Neural-network predictions for known or invented materials (not first-principles results)

(110) CuAlTaO5 surface (space group C2/c)
functional: ML-r²SCAN
energy of filled surface states above the top of the valence band: 0.219 eV

beta-NaAlO2
functional: ML-r²SCAN
birefringence: 0.012